Surrogate-model predictions

## orthorhombic InBr(010)/orthorhombic Ba2ZnBi2(010)
ML-predicted r²SCAN+rVV10 results
work of separation: 0.5 J/m^2

## hexagonal Ti2AlC(0001)/orthorhombic YCuS2(001)
ML-predicted r²SCAN+rVV10 results
remark: this method failed a lab check: work of separation
work of separation: 2.4 J/m^2